Estimates for ideal, clean interfaces

1. NbAu2(11-20) with a cubic La(111) overlayer: ML-predicted r2SCAN+rVV10 ideal work of separation (W_sep) 3.09 J m⁻²